Surrogate-model predictions

compound; theory; W_sep [J/m²]
Pnma MgB4(001) on P63mc BeO(10-10); estimated r2SCAN+rVV10; 1.38